Estimated by a model fitted to DFT

When a Be_Mo substitution paired with an extra, interstitial beryllium atom in molybdenite (MoS2) (space group P63/mmc) is calculated with ML-estimated HSE06, the neutral complex dissociation energy is 3.91 eV.

When substitutional nitrogen on the oxygen sublattice paired with an extra, interstitial iron atom in α-SnO (space group P4/nmm) is calculated with ML-predicted HSE06, the Fermi-level-dependent binding energy at the valence band's top is 0.94 eV.

When the nearest-neighbour configuration of W occupying one Sc site and interstitial Cl in C-type Sc2O3 is calculated with estimated HSE06, the binding energy (positive if they attract) (W_Sc(+2) + Cl_i(0) → W_Sc–Cl_i(+2)) is 0.72 eV.

We ran ML-estimated HSE06 on the As_Hf-Cu_i complex in HfO2 (space group Pca21) and found that its binding energy (positive if they attract) (As_Hf(+1) + Cu_i(+1) → As_Hf–Cu_i(+2)) is 0.52 eV.

We ran ML-HSE06 on the V_O defect with F at an interstitial site as its nearest neighbour in α-quartz SiO2 and found that its fixed-charge binding energy (q = +1) is 4.79 eV.

We ran ML-HSE06 on the Ga vacancy next to an extra, interstitial Co atom in cubic GaP and found that its binding energy (Fermi level at the valence band's top) is 0.87 eV.

When a complex of Be at an interstitial site and interstitial Fe at nearest-neighbour separation in zinc-blende InP (space group F-43m) is calculated with ML-estimated HSE06, the complex binding energy, Be_i(0) + Fe_i(0) → Be_i–Fe_i(0) is 0.52 eV.

When carbon replacing an oxygen atom next to gallium in place of one nitrogen atom in Si2N2O (space group Cmc21) is calculated with ML-predicted HSE06, the binding energy for all-neutral constituents is 1.69 eV.

When the Sc_Hf-Sc_Zr complex in Hf0.5Zr0.5O2 in hafnia's polar orthorhombic form, with Hf and Zr in alternate (001) planes is calculated with ML-predicted HSE06, the pair binding energy (Sc_Hf(0) + Sc_Zr(0) → Sc_Hf–Sc_Zr(0)) is 0.86 eV.

When C on O's site next to interstitial Cl in α-Al2O3 is calculated with ML-predicted HSE06, the Fermi-level-dependent binding energy at the valence band's top is -1.56 eV.

We ran estimated HSE06 on the Ca_Zn-V_Zn complex in zinc-blende ZnSe and found that its equilibrium binding energy at the valence band's top is 0.42 eV.

When a nearest-neighbor pair of an extra, interstitial Cu atom and a Cr interstitial in hexagonal BN is calculated with ML-predicted HSE06, the energy released by the reaction Cr_i(0) + Cu_i(-1) → Cr_i–Cu_i(-1) is 1.47 eV.

We ran ML-predicted HSE06 on one Hf atom in place of a host B atom immediately neighbouring the Hf-on-B substitution in zinc-blende BAs and found that its binding energy (positive if they attract) (between neutral defects) is -0.16 eV.

When a complex of indium substituting for magnesium and a Nb_Mg substitution in MgO (space group Fm-3m) is calculated with ML-estimated HSE06, the binding energy (positive if they attract) (In_Mg(0) + Nb_Mg(0) → In_Mg–Nb_Mg(0)) is 0.51 eV.

We ran ML-predicted HSE06 on Ga on Ge's site next to Sb on Ge's site in germanium and found that its binding energy (positive if they attract) (Ga_Ge(-1) + Sb_Ge(+1) → Ga_Ge–Sb_Ge(0)) is 0.44 eV.

We ran ML-predicted HSE06 on Mg in place of one Ga atom next to interstitial N in CuAu-I ordered InGaAs2 (space group P-4m2) (an ordered alloy) and found that its binding energy in the neutral charge state is 1.02 eV.

When Li on Ga's site next to O on Ga's site in β-Ga2O3 is calculated with ML-estimated HSE06, the binding energy with pair and constituents neutral is 3.01 eV.

We ran surrogate HSE06 on the H_i defect paired with substitutional F on the Si site at nearest-neighbour distance in diamond cubic Si (space group Fd-3m) and found that its Fermi-level-dependent binding energy at the conduction band's bottom is 2.05 eV.

We ran surrogate HSE06 on Mg on Sn's site next to interstitial Be in rutile SnO2 and found that its binding energy of the +2 complex is 0.91 eV.

We ran ML-estimated HSE06 on La substituting for Zn paired with Mg occupying one Zn site at nearest-neighbour distance in crystalline InGaZnO4, with Ga and Zn ordered in rows and found that its binding energy (positive if they attract) (La_Zn(+1) + Mg_Zn(0) → La_Zn–Mg_Zn(+1)) is 0.07 eV.

We ran surrogate HSE06 on the V_N-C_i pair in wurtzite GaN and found that its binding energy for E_F pinned at the conduction band's bottom is 2.93 eV.

We ran ML-estimated HSE06 on selenium replacing an arsenic atom paired with substitutional titanium on the gallium sublattice in zinc-blende GaAs (space group F-43m) and found that its binding energy (positive if they attract) (Se_As(+1) + Ti_Ga(0) + e⁻ → Se_As–Ti_Ga(0)) is 0.18 eV.

When Si substituting for O adjacent to F on the O sublattice in bixbyite In2O3 is calculated with ML-predicted HSE06, the E_B (neutral) is 0.88 eV.

When Al at a site normally held by Zn immediately neighbouring the P-on-O substitution in wurtzite ZnO is calculated with ML-estimated HSE06, the neutral binding energy is 1.67 eV.